Estimates, from a fitted model

Columns: ML-estimated band gap [electron volts]; ML-estimated bulk modulus [GPa]
Nd$_2$CdS$_4$: 2.36 70
Li0.92Na0.08SiNO: 6.71 110
Ca$_3$SbP: 1.34 45
Zn0.71S0.7Ga0.3P0.29: 2.72 75
Ca2GdInS5: 2.66 62
Cd$_{0.42}$Zn$_{0.58}$Se: 2.16 59
NaPbS$_6$Sb$_3$: 1.56 29
ZnSe$_{0.75}$S$_{0.25}$ (space group #61): 2.78 67
Ce$_6$AgC$_7$Se$_6$N$_9$: 2.49 46
Ba$_{0.94}$Sr$_{0.06}$RuO$_3$: 0.27 130
Rb10Nd3CdI3Cl18: 4.71 16
GdBa$_2$AlO$_5$: 5.27 100
GePbSe$_3$ (space group #62): 1.50 29
Bi$_3$ScTe$_6$: 0.27 37
K$_{1.5}$Cs$_{0.5}$HgPdCl$_6$: 2.12 18
Zn$_{0.98}$Ni$_{0.02}$CdSe$_4$C$_4$N$_4$: 3.50 14
Cs3SbS3 (space group P213): 2.91 14
Ca$_{10}$Ge$_{16}$(Y$_2$O$_{17}$)$_3$: 5.18 110
In$_2$O$_{10}$P$_3$: 5.13 67
Li$_{0.97}$K$_{0.03}$I: 5.99 19
Ca$_{3.55}$La$_{0.45}$Bi$_3$ (space group #220): 0.32 41
YTlTe$_{1.5}$Se$_{0.5}$ (space group #166): 1.09 34
Ba1 Ga1 La3 S7: 2.89 61
Sn$_2$SbS$_{1.5}$Te$_{0.5}$Br$_3$: 1.69 21